Output of a DFT surrogate

We ran ML-r²SCAN and HSE06 on Ba3Hg3(PO4)4 (space group P21/c) and found that its sum of IR intensities is 16171 km/mol.
We ran ML-DFT-r2SCAN on CuZnGaS3 (space group Cm) and found that its sum of IR intensities is 1522 km/mol.
When lead zirconium titanium oxide (Pb4Zr3TiO12) (space group P1, No. 1) is calculated with ML-DFT-r2SCAN, the sum of IR intensities is 28899 km/mol.
When Mg(OH)Br (space group P63mc) is calculated with ML-r²SCAN+rVV10 and r²SCAN, the sum of IR intensities is 1529 km/mol.
When LiBaLuS3 (space group Cmcm) is calculated with ML-r²SCAN+rVV10 and r²SCAN, the sum of IR intensities is 2386 km/mol.
We ran ML-DFT-r2SCAN on Hf2Ni2InBi (space group I-42d) and found that its sum of IR intensities is 1602 km/mol.
We ran ML-r²SCAN+rVV10 and r²SCAN on Ti2Ge4Pb3Se18 (space group C2/c, No. 15) and found that its sum of IR intensities is 6197 km/mol.
When H6UO6 (space group R-3m, No. 166) is calculated with ML-DFT-r2SCAN, the sum of IR intensities is 14414 km/mol.
We ran ML-DFT-r2SCAN on barium calcium titanium oxide (BaCaTi2O6) (space group Pmc2_1, No. 26) and found that its sum of IR intensities is 19116 km/mol.
We ran ML-r²SCAN+U and HSE06 on nickel platinum vanadium oxide (NiPtV4O12) (space group P1, No. 1) and found that its sum of IR intensities is 21832 km/mol.
When SrIF (space group P4/nmm) is calculated with ML-r²SCAN+rVV10 and r²SCAN, the sum of IR intensities is 562 km/mol.
We ran ML-r²SCAN+U and HSE06 on mercury chromium oxide (Hg2CrO4) (space group I4/mmm, No. 139) and found that its sum of IR intensities is 5712 km/mol.